Output of a DFT surrogate:

| compound | space group | functional | estimated band gap Eg [eV] |
|---|---|---|---|
| SnLu2Sr3O7 | P-1, #2 | ML-DFT-HSE06 | 2.89 |
| K2Mo9N12 | P-31m | ML-DFT-HSE06 | 0.00 |
| Be4SiO6 | C222, #21 | ML-DFT-HSE06 | 8.52 |
| La4O3N2 | C2/m, #12 | ML-DFT-HSE06 | 2.48 |
| Sn3In4B2O12 | I4/mmm, #139 | ML-DFT-HSE06 | 1.81 |
| Al5K2Te3P9 | P6_3, #173 | ML-evGW0 | 2.32 |
| Ba6Al2O8(O2) | I4/m | ML-DD-RSH-CAM with spin-orbit coupling | 5.84 |
| RhGeF7 | Imma | ML-DFT-HSE06 | 3.48 |
| Mo4YCs5O16 | C2/c, #15 | ML-DFT-HSE06 | 5.57 |
| V3La2Rb3SiO14 | C2/c, #15 | ML-DFT-HSE06 | 5.12 |
| Pb3Si10Te10S3 | R3, #146 | ML-DFT-HSE06 | 1.50 |
| As4S4 | C2/c, #15 | ML-DD-r2SCANH with spin-orbit coupling | 2.79 |